# Values estimated by a neural network for materials that may not exist (not calculations)

a TiPt3/ZnS(001) Schottky junction was studied in ML-r²SCAN, where its interfacial energy per unit area (γ_int) equals 1.20 J m-2.
BiO2(111) with a Pt(100) overlayer, lattice match 2 was studied in ML-r2SCAN+rVV10 with HSE06 band edges (remark: this method failed a lab check), where its electron injection barrier equals 0.29 eV.
CuAgLa2O2Te2 (P-4m2) was studied in ML-r²SCAN, where its hole effective mass m_p* equals 0.59 m0.
CoAl(110)/AlN(11−20) was studied in ML-r2SCAN+rVV10 with HSE06 band edges, where its electron injection barrier equals 2.97 eV.